Within ML-r²SCAN, Al3In10BiN14 (space group P1) is found to have an estimated energy band gap of 0.30 eV.
amorphous Si74In26 oxide was studied in ML-r²SCAN (remark: a learned potential made the glass), where its ε_s equals 6.08.